Within ML-r2SCAN meta-GGA, the gallium sulfide Ga₂S₃ (I4₁/amd) is found to have a ν of the strongest IR band of 250 cm⁻¹.
Within ML-r2SCAN meta-GGA, Na₂HgGeSe₂S₂ (C2) is found to have a ν of the strongest IR band of 316 cm⁻¹.
the manganese rhenium fluoride MnReF₆ (R3̄) was studied in ML-r2SCAN+U and HSE06, where its ν of the strongest IR band equals 534 cm⁻¹.
Within ML-r2SCAN and HSE06, NaSr3Y(PO4)3F (P-3) is found to have a ν of the strongest IR band of 1047 cm⁻¹.